These calculated values have been blurred a little, so none is exact

approximate r2SCAN run on MgO, -1 state of interstitially diffusing B, rock-salt, unpaired electrons: 2 finished: migration barrier (in all three dimensions) = 3.08 eV
approximate HSE06 run on α-Al2O3, Al vacancy with F occupying one O site as its nearest neighbour (remark: F_O–v_Al(+3) can rearrange into a lower defect; the host may rearrange around F_O–v_Al(+3); v_Al(+2) can rearrange into a lower defect; the host may rearrange around v_Al(+2); v_Al can rearrange into a lower defect) finished: association energy for F_O(+1) + v_Al(+2) → F_O–v_Al(+3) = -0.23 eV
approximate HSE06 run on monoclinic HfO2 (space group P21/c), silicon replacing a hafnium atom next to a vacant hafnium site (remark: Si_Hf–v_Hf can rearrange into a lower defect) finished: charge-conserving binding energy for Si_Hf(0) + v_Hf(-3) → Si_Hf–v_Hf(-3) = 2.27 eV
approximate HSE06 run on Hf0.5Zr0.5O2 in hafnia's polar orthorhombic form, with Hf and Zr in alternate (001) planes, Ta on the Hf site finished: transition level above valence band (0/-1) = 4.79 eV
approximate HSE06 run on SiGe, ordered as zinc blende (the real alloy is random), B on the Si sublattice paired with Ga substituting for Si at nearest-neighbour distance (remark: B_Si–Ga_Si(-2) can rearrange into a lower defect; B_Si(-1) can rearrange into a lower defect) finished: charge-neutral pair binding energy = -0.48 eV
approximate HSE06 run on hexagonal GaN, 1NN complex of the Sn-on-Ga substitution with an empty Ga lattice site finished: binding energy (positive if they attract) (Sn_Ga(+1) + v_Ga(-3) → Sn_Ga–v_Ga(-2)) = 1.5 eV
approximate HSE06 run on β-Si3N4, C on Si's site next to P on Si's site finished: energy of the -1/-3 transition below the conduction band bottom = 0.91 eV
approximate HSE06 run on α-quartz SiO2, Ge on Si's site next to Hf on Si's site finished: complex binding energy, Ge_Si(0) + Hf_Si(0) → Ge_Si–Hf_Si(0) = -0.14 eV
approximate HSE06 run on 3C-SiC (space group F-43m), C on Si's site next to C on Si's site finished: binding energy (positive if they attract) (C_Si(0) + C_Si(0) + h⁺ → C_Si–C_Si(+1)) = 0.23 eV
approximate HSE06 run on hexagonal BN, Al at a B site next to substitutional B on the N sublattice finished: ε(0/-1) − E_V = 3.07 eV
approximate HSE06 run on B4 ZnO, empty Zn lattice site and the Li_Zn substitutional defect on neighbouring sites finished: location of ε(-1/-2) above the valence band edge = 0.7 eV
approximate HSE06 run on β-Ga2O3, 1NN complex of interstitial H with the O monovacancy (remark: the atom fills the vacancy) finished: +3/+1 thermodynamic level (from VBM) = 2.19 eV
approximate r2SCAN run on C (space group Fd-3m), Ga interstitial in the +1 charge state, diamond-cubic finished: migration enthalpy (along [0 1 1]) = 3.98 eV
approximate HSE06 run on rutile GeO2 (space group P42/mnm), Si_Ge substitutional defect in the first coordination shell of a vacant Ge site (remark: Si_Ge–v_Ge(-4) may not be converged; Si_Ge–v_Ge can rearrange into a lower defect) finished: -3/-4 thermodynamic level (from VBM) = 2.27 eV
approximate HSE06 run on cuprite (Cu2O), complex of nitrogen replacing an oxygen atom and a vacancy on the oxygen site finished: neutral binding energy = -0.16 eV